Estimated by a model fitted to DFT

{"formula": "tetragonal W5Si3(101) covered by L12 ScRh3(111)", "xc": "ML-predicted r²SCAN+rVV10", "work of separation per unit area [J/m^2]": 4.75}
{"formula": "tetragonal MoO2(001) covered by orthorhombic HfSi2(010)", "xc": "ML-predicted r²SCAN+rVV10", "work of separation per unit area [J/m^2]": 3.82}